formula	space group	method	plasma frequency [eV]
monoclinic La7Rh4Pd	Cm, #8	ML-r²SCAN	2.47
tetragonal Ce7Fe7Sn5Ge14C	P4mm, #99	ML-r²SCAN	1.57
tetragonal CrPd9Sb2	P4/mmm, #123	ML-r²SCAN	2.51
monoclinic Y6Ga2Ni11O2	Cm, #8	ML-r²SCAN	2.18